1. CoNiRu2 [P4/mmm]: ML-r2SCAN predicted band gap 0.00 eV